Estimates for ideal, clean interfaces

* Ir(100) (Fm$\bar{3}$m) covered by LuRh$_2$(100) (Fd$\bar{3}$m): ML-predicted r²SCAN+rVV10 work of separation 5.09 J/m2
* P6/mmm BaAg5(0001) on Fm-3m LaS(100): ML-predicted r²SCAN+rVV10 work of separation 1.13 J/m2
* KCl(100) (Fm$\bar{3}$m) covered by Bi$_4$Si$_3$O$_{12}$(100) (I$\bar{4}$3d): ML-predicted r²SCAN+rVV10 work of separation 0.35 J/m2
* ScAl$_3$(111) (Pm$\bar{3}$m) covered by LaCd(110) (Pm$\bar{3}$m): ML-predicted r²SCAN+rVV10 work of separation 1.95 J/m2